Estimated by a model fitted to DFT

HfO2 (Pca21), Re replacing a Hf atom next to a S_O substitution; ML-HSE06; pair binding energy at total charge -1: 0.98 eV
crystalline InGaZnO4, with Ga and Zn ordered in rows, Hf atom occupying an In site paired with substitutional La on the Ga sublattice; ML-estimated HSE06; binding energy (Fermi level at the valence band's top): -0.06 eV